Estimated by a model fitted to DFT

Q: What does ML-HSE06 give for interstitial Na as a nearest neighbour of a vacancy left by a missing O atom in alpha-quartz GeO2 (P3121)?
A: The defect-pair binding energy for v_O(0) + Na_i(+1) → v_O–Na_i(+1) is 0.06 eV.

Q: What does ML-HSE06 give for Zr in place of one Ga atom next to a F_i interstitial in zinc-blende GaAs (F-43m)?
A: The binding energy (positive if they attract) (Zr_Ga(+1) + F_i(-1) → Zr_Ga–F_i(0)) is 0.68 eV.

Task: estimate the estimated HSE06 result for an Al_La substitution paired with substitutional C on the La sublattice in hexagonal La2O3.
Answer: fixed-charge binding energy (q = +4) 0.51 eV

Task: estimate the ML-predicted HSE06 result for a vacant Zr site next to a F interstitial in monoclinic ZrO2 (P21/c).
Answer: binding energy at E_F = mid-gap 0.29 eV

Q: What does ML-predicted HSE06 give for Zr in place of one Ga atom paired with interstitial Ga in wurtzite GaN?
A: The defect-pair binding energy for Zr_Ga(+1) + Ga_i(+3) → Zr_Ga–Ga_i(+4) is -0.98 eV.

Q: What does ML-estimated HSE06 give for a complex of zinc on the hafnium site and a vacant zirconium site in HfZrO4 (Pc) (an ordered alloy)?
A: The binding energy evaluated at the conduction band's bottom is -0.92 eV.

Q: What does ML-HSE06 give for a single I atom replacing F and one Y atom in place of a host Ca atom on neighbouring sites in fluorite CaF2?
A: The binding energy of the pair in charge state +1 is 0.36 eV.

Q: What does ML-estimated HSE06 give for the nearest-neighbour pair of Be substituting for Mg and Sr at a site normally held by Mg in rock-salt MgO?
A: The binding energy (positive if they attract) (Be_Mg(-1) + Sr_Mg(0) → Be_Mg–Sr_Mg(-1)) is 0.43 eV.

Q: What does surrogate HSE06 give for substitutional C on the N site paired with the Cu_B substitutional defect at nearest-neighbour distance in h-BN (P63/mmc)?
A: The binding energy (positive if they attract) (C_N(0) + Cu_B(-1) → C_N–Cu_B(-1)) is 1.09 eV.

Task: estimate the ML-HSE06 result for a nearest-neighbor pair of a Ta_W substitution and an As_S substitution in tungstenite (WS2) (P63/mmc).
Answer: complex binding energy, As_S(0) + Ta_W(-1) → As_S–Ta_W(-1) -0.09 eV

Q: What does ML-predicted HSE06 give for the F_O substitutional defect directly beside the Nb_Al substitutional defect in α-Al2O3 (R-3c)?
A: The complex binding energy for total charge 0 is 0.91 eV.

Task: estimate the estimated HSE06 result for substitutional S on the O site next to a single Si atom replacing In in bixbyite In2O3 (Ia-3).
Answer: stabilization energy of the pair in S_O(0) + Si_In(+1) → S_O–Si_In(+1) 0.58 eV